# Estimates from a network trained on simulations for materials that may not exist (not simulated directly)

With ML-r²SCAN, we obtain for Na₉InTi₂ (P4/mmm, No. 123) a negative ratio of transverse to axial strain of 0.278.
With ML-r²SCAN, we obtain for La₆Hf₄In₃Ir₈ (I4mm, No. 107) a negative ratio of transverse to axial strain of 0.357.